crystal & space group & case & functional & remark & result \\
\hline
Sr$_7$Cd$_2$Te$_2$WO$_{18}$ & R3 & T = 300 K & ML-r²SCAN & - & lattice thermal conductivity including grain-boundary scattering (100 nm grains) 1.26 W m-1 K-1 \\
Zr$_5$Ga$_2$N$_3$ & R$\bar{3}$m & - & ML-r²SCAN & - & imaginary dielectric function ε$_2$(633 nm) 25.3 \\
MoMn$_2$B$_4$ & Immm & - & ML-r²SCAN & - & longitudinal acoustic velocity 8.87 km/s \\
Ca$_2$In$_3$Ni$_5$ & Ibam & - & ML-r²SCAN & - & interband part of Im ε(ω) at a photon energy of 0.5 eV 92 \\
La6Al5Au5O24 & C2 & - & ML-r2SCAN shifted to the HSE06 gap & - & Abbe number 20.9 \\
CeVO$_4$ & I4$_1$/amd & - & ML-r2SCAN+U & - & maximum ω$_{LO}$(Γ) 915 cm⁻¹ \\
CdS/Cd0.25Mg0.75S0.4375Se0.5625 on InP(001) & - & - & ML-HSE06+SOC & - & predicted bandgap of the second layer 3.14 eV \\
Y$_7$V$_2$Ga$_{12}$Si$_3$Ru$_2$ & Cmcm & - & ML-r²SCAN & - & imaginary dielectric function ε$_2$(633 nm) 22.8 \\
double perovskite La$_2$ZnTiO$_6$ & - & titanium monovacancy (V$_\text{Ti}$), defect formation energy minimized over growth conditions & ML-r2SCAN with HSE06 band edges & further charges may be stable & energy of formation for net charge +1 with the electron chemical potential at the VBM 4.36 eV \\
BaSrMgAsN & R-3 & - & ML-r2SCAN+rVV10 and r2SCAN & - & E$_b$ (electron polaron) 43 meV \\
VMn$_5$ & P4/mmm & neutral manganese monovacancy (v$_\text{Mn}$), Mn-rich limit & ML-r²SCAN & - & formation energy of the unrelaxed defect 1.66 eV \\
Si$_7$AsOs$_2$Ru$_2$ & P3m1 & - & ML-r²SCAN & - & density of states at the Fermi level 0.246 per eV per atom \\